Calculated results with some random noise added

| Compound | Symmetry | Case | Method | Remark | Result |
|---|---|---|---|---|---|
| ferroelectric orthorhombic HfO2 | - | N–Sc complex (N_{O}–Sc_{Hf}) | approximate HSE06 | - | (2+/+) thermodynamic transition level above the valence band edge 1.58 eV |
| bixbyite In2O3 | - | C–Ti complex (C_{O}–Ti_{In}) | approximate HSE06 | the host may rearrange around C_O–Ti_In(+5); C_O–Ti_In(+5) may not be converged | (5+/2+) thermodynamic transition level above the valence band edge 1.33 eV |
| beta-Si3N4 | No. 176 | C–C complex (C_{Si}–C_{Si}) | approximate HSE06 | - | (+/0) thermodynamic transition level above the valence band edge 2.02 eV |
| zinc-blende ZnS | No. 216 | Ag–vacancy complex (Ag_{Zn}–V_{Zn}) | approximate HSE06 | Ag_Zn–v_Zn(+1) can rearrange into a lower defect; the host may rearrange around Ag_Zn–v_Zn(+1); the host may rearrange around Ag_Zn–v_Zn(0); Ag_Zn–v_Zn can rearrange into a lower defect | (+/0) thermodynamic transition level above the valence band edge 0.32 eV |
| hexagonal La2O3 | P-3m1 | Al on La's site next to Hf on La's site | approximate HSE06 | the host may rearrange around Al_La–Hf_La(+2) | (2+/+) thermodynamic transition level above the valence band edge 0.41 eV |
| wurtzite AlN | No. 186 | Mg–Zn complex (Mg_{Al}–Zn_{Al}) | approximate HSE06 | - | (-/2-) thermodynamic transition level above the valence band edge 1.43 eV |
| alpha-Al2O3 | - | La–H complex (La_{Al}–H_{i}) | approximate HSE06 | the host may rearrange around La_Al–H_i(+3) | (3+/2+) thermodynamic transition level above the valence band edge -0.04 eV |
| monoclinic ZrO2 | P21/c | La on Zr's site next to Ta on Zr's site | approximate HSE06 | - | (+/0) thermodynamic transition level above the valence band edge 0.52 eV |
| diamond cubic Si | No. 227 | Bi–C complex (Bi_{Si}–C_{Si}) | approximate HSE06 | - | (+/0) thermodynamic transition level above the valence band edge 0.62 eV |
| beta-Ga2O3 | - | Zr–vacancy complex (Zr_{Ga}–V_{O}) | approximate HSE06 | Zr_Ga–v_O(+3) has rearranged away from the named sites | (3+/+) thermodynamic transition level above the valence band edge 2.65 eV |
| h-BN | No. 194 | vacancy–H complex (V_{N}–H_{i}) | approximate HSE06 | - | (2+/0) thermodynamic transition level above the valence band edge 1.08 eV |
| α-quartz GeO2 | No. 152 | vacancy–vacancy complex (V_{O}–V_{O}) | approximate HSE06 | v_O–v_O(+4) may not be converged; v_O–v_O(+2) may not be converged | (4+/2+) thermodynamic transition level above the valence band edge 1.61 eV |